Estimated by a model fitted to DFT

{"formula": "P-3m1 PdTe2(0001) on P4/nmm AgLaOS(001)", "xc": "ML-r²SCAN+rVV10", "remark": "this method failed a lab check: work of separation", "ideal work of separation [J/m²]": 0.98}
{"formula": "Fe₃Al₂Si₄(001)/1T'-MoTe₂(001)", "xc": "ML-r²SCAN+rVV10", "ideal work of separation [J/m²]": 1.34}
{"formula": "YGe(111)/DyCl₃(010)", "xc": "ML-r²SCAN+rVV10", "remark": "this method failed a lab check: work of separation", "ideal work of separation [J/m²]": 0.76}
{"formula": "YCuO₂(101̄0)/LiCl(100)", "xc": "ML-r²SCAN+rVV10", "ideal work of separation [J/m²]": 0.92}
{"formula": "Pnma TiSi(110) on P4/nmm ZrSiS(001)", "xc": "ML-r²SCAN+rVV10", "ideal work of separation [J/m²]": 0.95}
{"formula": "LaPt₂(100)/Ir(111)", "xc": "ML-r²SCAN+rVV10", "ideal work of separation [J/m²]": 3.47}
{"formula": "Ta₃Al₂C(100)/TaAs₂(201̄)", "xc": "ML-r²SCAN+rVV10", "ideal work of separation [J/m²]": 2.88}
{"formula": "HfH₂(101)/Lu₂Si₂O₇(010)", "xc": "ML-r²SCAN+rVV10", "remark": "this method failed a lab check: work of separation", "ideal work of separation [J/m²]": 1.06}
{"formula": "Ca(001) on wurtzite-type AlN(112̄0)", "xc": "ML-r²SCAN+rVV10", "remark": "this method failed its lab check", "ideal work of separation [J/m²]": 1.67}
{"formula": "I41md TaAs(001) on Fm-3m Ir(110)", "xc": "ML-r²SCAN+rVV10", "ideal work of separation [J/m²]": 5.69}
{"formula": "WB₂(101̄2)/Ag₂F(101̄0)", "xc": "ML-r²SCAN+rVV10", "ideal work of separation [J/m²]": 2.16}
{"formula": "HfB₂(0001)/Pt(110)", "xc": "ML-r²SCAN+rVV10", "ideal work of separation [J/m²]": 6.5}